These calculated values have been blurred a little, so none is exact.

If you need the valence offset (film less substrate) for Fm-3m GeTe(100) on F-43m SiGe(110), approximate r2SCAN+rVV10 with HSE06 band edges gives 0.4 eV.
With approximate r2SCAN meta-GGA, the top of the highest hop in which the guest moves for Mg migration by the vacancy mechanism in GaP (F-43m, zinc-blende, on Ga's site, paired with a vacancy of Ga, charge -4) (remark: The guest and the vacancy have formal charges of one sign, so they may repel, and be kept together only by the definition; In r2SCAN a form with the empty site further from the guest, or the host further rearranged, lies up to 0.3 eV below the lowest compact form; The r2SCAN search in 216 sites also met a path whose top is at only about 1.8 eV) is 0.95 eV.
Entry for F as an interstitial at the interface of Si on Si0.75Ge0.25(001) (1.66×10¹⁴ per cm²) (remark: the alloy is an ordered stand-in): approximate r2SCAN meta-GGA segregation energy (from the interior of Si0.75Ge0.25) = -0.07 eV.
We report the approximate HSE06 hybrid DFT top of the highest hop in which the guest moves for migration of the Sn_La–V_La pair in hexagonal lanthanum oxide (2- charge state) as about 1.23 eV.
The approximate HSE06 hybrid DFT prediction for the metastable transition level below conduction band (-1/-2) of a substitutional silicon impurity at the arsenic site neighboring a vacancy on the arsenic sublattice (SiAs–VAs) in gallium arsenide is 0.42 eV.
Q: What is the approximate r2SCAN meta-GGA segregation energy at the deepest site for Se in the Rh matrix (T = 900 K)? A: -1.69 eV.
Evaluating the transition level below conduction band (+2/+1) for a substitutional zinc impurity at the gallium site neighboring lithium in an interstitial position (Zn_Ga–Li_i) in beta-gallium oxide (#12) with approximate HSE06 hybrid DFT gives about 3.6 eV.
Property: migration barrier (in all three dimensions); system: interstitial hafnium (Hf_i) diffusion in zinc selenide (2+ charge state); approximate r2SCAN meta-GGA value: 1.39 eV.
The approximate r2SCAN with HSE06 band edges data give the hole barrier for the interface between PdSn4 and ZnSe(110) (remark: this method failed its lab check) as about 1.33 eV.
Approximate r2SCAN meta-GGA lowest energy found relative to the nearest pair (charge -1, 4.77 Å apart) for a substitutional carbon impurity at the sulfur site neighboring a substitutional fluorine impurity at the sulfur site (CS–FS) in 2H-molybdenum disulfide: about 1.38 eV.
Property: work of separation; system: the Mg(0001)–V-terminated VB2(0001) interface; approximate r2SCAN+rVV10 value: 2.41 J/m².
With the approximate r2SCAN+rVV10 functional, the work of separation for cubic MgSe(100) on tetragonal LaCuOSe(102) works out to 1.2 J/m².
Evaluating the conduction offset (film less substrate) for P41212 SiO2(100) on F-43m CdS(110) with approximate r2SCAN+rVV10 with HSE06 band edges gives 2.4 eV.
We report the approximate r2SCAN meta-GGA partition energy (inside GaAs less inside Ge) for Na in an interfacial interstitial site of the GaAs/Ge(110) heterostructure (1.46×10¹⁴ cm⁻²) as about -0.05 eV.
Turning to interstitial aluminum (Al_i) diffusion in gallium nitride (3+ charge state), the approximate r2SCAN meta-GGA upper bound on the migration barrier (in all three dimensions) amounts to 1.6 eV.
Here the metastable transition level above valence band (0/-1) for a substitutional silicon impurity at the hafnium site neighboring lithium in an interstitial position (Si_Hf–Li_i) in baddeleyite-type hafnium oxide is given by approximate r2SCAN meta-GGA as about 4.0 eV.
